Estimated by a model fitted to DFT

surrogate HSE gives Si replacing Al adjacent to W replacing Al in AlN a binding energy (positive if they attract) (Si_Al(+1) + W_Al(+1) → Si_Al–W_Al(+2)) of -0.42 eV.
ML-estimated HSE gives interstitial Cr next to interstitial Cu in diamond cubic Si [Fd-3m] a binding energy (positive if they attract) (Cr_i(+1) + Cu_i(+1) → Cr_i–Cu_i(+2)) of -0.09 eV.
estimated HSE gives Si replacing Ga adjacent to K at an interstitial site in beta-Ga2O3 a binding energy (positive if they attract) (Si_Ga(+1) + K_i(+1) → Si_Ga–K_i(+2)) of -0.36 eV.
ML-predicted HSE gives La replacing Be adjacent to N replacing O in α-BeO a binding energy (positive if they attract) (La_Be(-1) + N_O(-1) → La_Be–N_O(-2)) of -0.03 eV.
estimated HSE gives C replacing O adjacent to Li replacing Hf in HfO2 [Pca21] a binding energy (positive if they attract) (C_O(+3) + Li_Hf(-3) → C_O–Li_Hf(0)) of 3.44 eV.
ML-predicted HSE gives a vacancy of N next to interstitial vanadium (V, which isn't a vacancy) in wurtzite GaN [P63mc] a binding energy (positive if they attract) (Fermi level at mid-gap) of 0.65 eV.
ML-estimated HSE gives Cl replacing O adjacent to Fe replacing In in bixbyite In2O3 [Ia-3] a binding energy (positive if they attract) (Cl_O(+1) + Fe_In(0) → Cl_O–Fe_In(+1)) of 0.24 eV.
estimated HSE gives In replacing Al adjacent to N at an interstitial site in θ-Al2O3 a binding energy (positive if they attract) (In_Al(0) + N_i(+2) → In_Al–N_i(+2)) of -0.04 eV.
surrogate HSE predicts that Sb on Ge's site next to interstitial Ni in zinc-blende SiGe [F-43m] (an ordered alloy) has a binding energy (positive if they attract) (Fermi level at mid-gap) of 0.01 eV.
surrogate HSE predicts that B replacing Sc adjacent to vanadium at an interstitial site in cubic Sc2O3 [Ia-3] has a binding energy (positive if they attract) (B_Sc(0) + vanadium_i(+1) → B_Sc–vanadium_i(+1)) of 1.58 eV.
ML-estimated HSE gives Ca on Al's site next to Li on La's site in rhombohedral LaAlO3 [R-3c] a binding energy (positive if they attract) (Ca_Al(+1) + Li_La(0) → Ca_Al–Li_La(+1)) of 1.78 eV.
estimated HSE gives interstitial F next to interstitial Na in HfSiO4 [I41/amd] a binding energy (positive if they attract) (Fermi level at the valence band's top) of -0.14 eV.